Compound; Space group; Case; Functional; Remark; Result
tetragonal intermetallic Hf4TaOs5; P4/mmm; -; ML-r2SCAN; -; predicted band-gap energy 0.00 eV
monoclinic RaCa7Zr12O32 (radium calcium zirconium oxide); Cm; radium interstitial, defect formation energy minimized over growth conditions; ML-r2SCAN with HSE06 band edges; further charges may be stable; formation energy with the Fermi level at midgap 0.45 eV
orthorhombic intermetallic Ti2Au5Ga; Pbam; -; ML-r2SCAN; -; formation energy from the elements -0.35 eV atom⁻¹
MgGa2Cl8; C2/c; -; ML-r2SCAN+rVV10; -; average electron effective mass 0.58 m_e